## glassy Ga–Ti–O (30.8 at.% Ga, 7.7 at.% Ti and 61.5 at.% O)
ML-DFT-r2SCAN results
remark: a learned potential made the glass
low-frequency dielectric constant: 13.5

## glassy Hf–Ba–Si–Ga–O (17 at.% Hf, 8.5 at.% Ba, 7 at.% Si, 4.4 at.% Ga and 63.1 at.% O)
ML-DFT-r2SCAN results
remark: a learned potential made the glass
low-frequency dielectric constant: 13.0

## amorphous Ca77Ba23 oxide
ML-DFT-r2SCAN results
remark: a learned potential made the glass
low-frequency dielectric constant: 14.9

## glassy Si–Zn–O (30.3 at.% Si, 4.5 at.% Zn and 65.2 at.% O)
ML-DFT-r2SCAN results
remark: a learned potential made the glass
low-frequency dielectric constant: 4.45

## amorphous Ta94Ag6 oxide
ML-DFT-r2SCAN results
remark: a learned potential made the glass
low-frequency dielectric constant: 19.7

## amorphous S65Zr26Ti9 oxide
ML-DFT-r2SCAN results
remark: a learned potential made the glass
low-frequency dielectric constant: 9.3

## glassy Hf–P–O (29.5 at.% Hf, 3.3 at.% P and 67.2 at.% O)
ML-DFT-r2SCAN results
remark: a learned potential made the glass
low-frequency dielectric constant: 16.8

## glassy Ta–O–N (31.7 at.% Ta, 46.4 at.% O and 21.9 at.% N)
ML-DFT-r2SCAN results
remark: a learned potential made the glass
low-frequency dielectric constant: 24.0

## glassy Si–Ta–Y–Al–O (17.8 at.% Si, 8.6 at.% Ta, 5 at.% Y, 1.7 at.% Al and 67 at.% O)
ML-DFT-r2SCAN results
remark: a learned potential made the glass
low-frequency dielectric constant: 8.3

## amorphous Al52Si48 oxynitride with 35% N
ML-DFT-r2SCAN results
remark: a learned potential made the glass
low-frequency dielectric constant: 7.8

## glassy Ga–Zn–Mg–Sn–O (26.4 at.% Ga, 5.8 at.% Zn, 5 at.% Mg, 4.1 at.% Sn and 58.7 at.% O)
ML-DFT-r2SCAN results
remark: a learned potential made the glass
low-frequency dielectric constant: 11.8

## glassy SbB (atomic ratio Sb:B = 62:38, density 2.332 g/cm³)
ML-DFT-r2SCAN results
remark: a learned potential made the glass
low-frequency dielectric constant: 22.6

## glassy GeSbSe (atomic ratio Ge:Sb:Se = 43:5:52)
ML-DFT-r2SCAN results
remark: a learned potential made the glass
low-frequency dielectric constant: 19.1

## glassy GeSiAsSe (atomic ratio Ge:Si:As:Se = 6:5:16:73)
ML-DFT-r2SCAN results
remark: a learned potential made the glass
low-frequency dielectric constant: 8.6

## amorphous Sn64Al18Ga18 oxide
ML-DFT-r2SCAN results
remark: a learned potential made the glass
low-frequency dielectric constant: 13.3

## glassy In–Sn–Ga–Si–O (24.5 at.% In, 6.9 at.% Sn, 5 at.% Ga, 1.9 at.% Si and 61.8 at.% O)
ML-DFT-r2SCAN results
remark: a learned potential made the glass
low-frequency dielectric constant: 14.8

## amorphous Si60Y32Ca8 oxynitride with 51% N
ML-DFT-r2SCAN results
remark: a learned potential made the glass
low-frequency dielectric constant: 12.3

## glassy WGeSbSe (atomic ratio W:Ge:Sb:Se = 46:11:5:38)
ML-DFT-r2SCAN results
remark: a learned potential made the glass
low-frequency dielectric constant: 16.8

## glassy Zr–Ba–O (29.8 at.% Zr, 5.3 at.% Ba and 64.9 at.% O)
ML-DFT-r2SCAN results
remark: a learned potential made the glass
low-frequency dielectric constant: 21.4

## amorphous As20S80
ML-DFT-r2SCAN results
remark: a learned potential made the glass
low-frequency dielectric constant: 6.19

## glassy InGaSe (atomic ratio In:Ga:Se = 31:17:52)
ML-DFT-r2SCAN results
remark: a learned potential made the glass
low-frequency dielectric constant: 17.9

## amorphous Lu58Ti20Te17Zr5 oxide
ML-DFT-r2SCAN results
remark: a learned potential made the glass
low-frequency dielectric constant: 17.6

## glassy Zr–Ti–La–O (13.9 at.% Zr, 12.8 at.% Ti, 8 at.% La and 65.3 at.% O)
ML-DFT-r2SCAN results
remark: a learned potential made the glass
low-frequency dielectric constant: 25.1

## amorphous Mg43Zr37N20 oxide
ML-DFT-r2SCAN results
remark: a learned potential made the glass
low-frequency dielectric constant: 16.5

## glassy Nb–Y–O (16.9 at.% Nb, 16.3 at.% Y and 66.8 at.% O)
ML-DFT-r2SCAN results
remark: a learned potential made the glass
low-frequency dielectric constant: 21.6

## glassy ZrGeSb (atomic ratio Zr:Ge:Sb = 54:26:20)
ML-DFT-r2SCAN results
remark: a learned potential made the glass
low-frequency dielectric constant: 19.1

## glassy Hf–Ta–La–O (16.4 at.% Hf, 9.8 at.% Ta, 6.6 at.% La and 67.2 at.% O)
ML-DFT-r2SCAN results
remark: a learned potential made the glass
low-frequency dielectric constant: 20.2

## amorphous W51B32Al17 oxide
ML-DFT-r2SCAN results
remark: a learned potential made the glass
low-frequency dielectric constant: 6.91

## amorphous Se47Zr28Zn25 oxide
ML-DFT-r2SCAN results
remark: a learned potential made the glass
low-frequency dielectric constant: 12.2

## amorphous Si90Cu10 oxynitride with 24% N
ML-DFT-r2SCAN results
remark: a learned potential made the glass
low-frequency dielectric constant: 5.29

## glassy Ge–Zn–In–O (18.5 at.% Ge, 15.4 at.% Zn, 5.5 at.% In and 60.6 at.% O)
ML-DFT-r2SCAN results
remark: a learned potential made the glass
low-frequency dielectric constant: 10.9

## glassy La–Si–Hf–Ba–O (22.8 at.% La, 6.5 at.% Si, 6.1 at.% Hf, 2.7 at.% Ba and 62 at.% O)
ML-DFT-r2SCAN results
remark: a learned potential made the glass
low-frequency dielectric constant: 20.1